# Properties predicted by machine learning for possibly hypothetical materials (not simulated directly)

Crystal & Space group & Case & Method & Remark & Result \\
\hline
tetragonal ordered Sn0.5Ge0.5O2 & I4_1md & fluorine incorporated on the oxygen sublattice & ML-r2SCAN with HSE06 band edges & further charges may be stable & charge-state transition level (+1/0) referenced to the VBM 3.03 eV \\
orthorhombic Mg(NH2)Cl & Pmma & - & ML-r2SCAN+rVV10 & - & CBM effective mass 0.41 m0 \\
trigonal Ba3P6O6N8 & P-3 & (10-10) facet, from the bulk band edges & ML-DFT-r2SCAN & - & valence band maximum below the vacuum level 5.04 eV \\
β-AlInxGa1−xO3 (x = 0.25)–β-(AlxIn1−x)2O3 (x = 0.75) heterointerface, (010) orientation, at the in-plane lattice constant of β-Ga2O3 & - & - & an ML model of a dielectric-dependent hybrid + spin-orbit coupling & this method failed a lab check & conduction band offset ΔEc (positive if lower in β-AlIn0.25Ga0.75O3) 0.19 eV \\
Sr(001) in contact with ilmenite-structured MgTiO3(0001) & - & - & ML-r2SCAN+rVV10 & this method failed a lab check & work of separation 1.71 J m⁻² \\
orthorhombic SrCuF4 & Cmc2_1 & (010) facet, from the bulk band edges & ML-DFT-r2SCAN & - & valence band maximum below the vacuum level 6.42 eV \\
monoclinic Pu2Ti2O7 & C2/m & (100) facet & an ML model of the study of adsorption in HSE06+D4 (starting from r2SCAN's structures) & - & H* adsorption energy ΔE_ads (hybrid DFT, HSE06+D4) 0.15 eV \\
hexagonal yttrium orthotantalate & P-6 & tantalum interstitial & ML-DD-RSH-CAM & further charges may be stable & charge-state transition level (+1/0) referenced to the VBM 5.17 eV \\
CuAu(101) in contact with orthorhombic perovskite-structured LaInO3(001) & - & - & ML-r2SCAN+rVV10 with HSE06 band edges & - & ΦBn 1.90 eV \\
cubic Ba2YBiO6 & Fm-3m & - & ML-DFT-r2SCAN & - & rigidity modulus 76 GPa \\
monoclinic indium orthoniobate & - & oxygen monovacancy & ML-DD-RSH-CAM & further charges may be stable & charge-state transition level (+1/0) referenced to the VBM 4.15 eV \\
monolayer MoTe2 on Au(111) & - & - & ML-r2SCAN+rVV10 with HSE06 band edges & this method failed a lab check & ΦBn 0.62 eV \\